Estimates from a network trained on simulations (not calculations).

crystal  symmetry  system  method  result
KNaTa2O6  P4/mmm  (113) surface  ML-DFT (r2SCAN)  ionisation energy 6.07 eV
AgPt5Ru  P4/mmm  -  ML-hybrid DFT (HSE06)  estimated band gap 0.00 eV